# Values estimated by a neural network for real and hypothetical materials

Task: estimate the ML-DFT-r2SCAN result for MnSi on AlGaAs2(001).
Answer: interfacial energy per unit area (γ_int) 2.26 J m-2

Task: estimate the ML-DFT-r2SCAN result for the ScNiSi/AlGaAs2(110) metal-semiconductor junction.
Answer: interfacial energy per unit area (γ_int) 0.48 J m-2

Task: estimate the ML-DFT-r2SCAN result for the AuSb2/Si(100) metal-semiconductor junction, with F segregation.
Answer: interfacial energy per unit area (γ_int) -0.03 J m-2

Task: estimate the ML-DFT-r2SCAN result for the ZrAg/AlGaN2(0001) metal-semiconductor junction.
Answer: interfacial energy per unit area (γ_int) 0.48 J m-2

Task: estimate the ML-DFT-r2SCAN result for the Yb/α-Ga2O3(0001) metal-semiconductor junction.
Answer: interfacial energy per unit area (γ_int) -6.57 J m-2

Task: estimate the ML-DFT-r2SCAN result for the BeCo/ZnO(0001) metal-semiconductor junction.
Answer: interfacial energy per unit area (γ_int) -1.72 J m-2

Task: estimate the ML-DFT-r2SCAN result for Sc5Si3 on Si(001), with segregated N.
Answer: interfacial energy per unit area (γ_int) 0.21 J m-2

Task: estimate the ML-DFT-r2SCAN result for the NbO/AlN(000-1) metal-semiconductor junction.
Answer: interfacial energy per unit area (γ_int) -0.67 J m-2

Q: What does ML-DFT-r2SCAN give for the ScRh/O-terminated diamond(111) metal-semiconductor junction?
A: The interfacial energy per unit area (γ_int) is -6.11 J m-2.

Q: What does ML-DFT-r2SCAN give for WSi2 on AlGaSb2(110)?
A: The interfacial energy per unit area (γ_int) is 1.79 J m-2.

Task: estimate the ML-DFT-r2SCAN result for the Mo2N/diamond(100) metal-semiconductor junction.
Answer: interfacial energy per unit area (γ_int) 3.92 J m-2

Task: estimate the ML-DFT-r2SCAN result for the RhBi2/Si(100) metal-semiconductor junction.
Answer: interfacial energy per unit area (γ_int) 0.27 J m-2

Task: estimate the ML-DFT-r2SCAN result for ZrIr3 on diamond(111).
Answer: interfacial energy per unit area (γ_int) 3.54 J m-2

Task: estimate the ML-DFT-r2SCAN result for the MnNi3/InAlP2(110) metal-semiconductor junction.
Answer: interfacial energy per unit area (γ_int) 1.14 J m-2

Task: estimate the ML-DFT-r2SCAN result for RuSb on Ge(001).
Answer: interfacial energy per unit area (γ_int) 0.55 J m-2

Q: What does ML-DFT-r2SCAN give for the Y/O-terminated diamond(100) metal-semiconductor junction?
A: The interfacial energy per unit area (γ_int) is -7.06 J m-2.

Task: estimate the ML-DFT-r2SCAN result for the Ni3Si/diamond(100) metal-semiconductor junction.
Answer: interfacial energy per unit area (γ_int) 3.82 J m-2

Task: estimate the ML-DFT-r2SCAN result for the AuSn/Si(110) metal-semiconductor junction.
Answer: interfacial energy per unit area (γ_int) 0.70 J m-2

Task: estimate the ML-DFT-r2SCAN result for the Ru2Si/Ge(100) metal-semiconductor junction.
Answer: interfacial energy per unit area (γ_int) 0.80 J m-2

Q: What does ML-DFT-r2SCAN give for the ZrIr3/BAs(001) metal-semiconductor junction?
A: The interfacial energy per unit area (γ_int) is 0.99 J m-2.

Q: What does ML-DFT-r2SCAN give for the NbIr3/InAs(100) metal-semiconductor junction?
A: The interfacial energy per unit area (γ_int) is 1.33 J m-2.

Q: What does ML-DFT-r2SCAN give for the Sc/ZnSe(001) metal-semiconductor junction?
A: The interfacial energy per unit area (γ_int) is -2.33 J m-2.

Task: estimate the ML-DFT-r2SCAN result for the Zr5Pb3/AlGaN2(10-10) metal-semiconductor junction.
Answer: interfacial energy per unit area (γ_int) 0.13 J m-2

Q: What does ML-DFT-r2SCAN give for Mo3Ga on InP(001)?
A: The interfacial energy per unit area (γ_int) is 0.84 J m-2.

Task: estimate the ML-DFT-r2SCAN result for the YSe/Ga2AsSb(110) metal-semiconductor junction.
Answer: interfacial energy per unit area (γ_int) 0.04 J m-2

Task: estimate the ML-DFT-r2SCAN result for ZrRu on diamond(110).
Answer: interfacial energy per unit area (γ_int) 3.61 J m-2

Q: What does ML-DFT-r2SCAN give for the YCu5/ZnO(10-10) metal-semiconductor junction?
A: The interfacial energy per unit area (γ_int) is -1.36 J m-2.

Task: estimate the ML-DFT-r2SCAN result for the LaPt5/InGaAs2(001) metal-semiconductor junction.
Answer: interfacial energy per unit area (γ_int) 0.36 J m-2

Q: What does ML-DFT-r2SCAN give for the ZrAg/In2AsP(001) metal-semiconductor junction?
A: The interfacial energy per unit area (γ_int) is -0.99 J m-2.

Task: estimate the ML-DFT-r2SCAN result for FeAl on AlGaN2(000-1).
Answer: interfacial energy per unit area (γ_int) 0.87 J m-2

Task: estimate the ML-DFT-r2SCAN result for the PtGa2/β-Ga2O3(-201) metal-semiconductor junction.
Answer: interfacial energy per unit area (γ_int) 1.20 J m-2

Task: estimate the ML-DFT-r2SCAN result for the Ti3Au/Si(100) metal-semiconductor junction, with S segregation.
Answer: interfacial energy per unit area (γ_int) -0.10 J m-2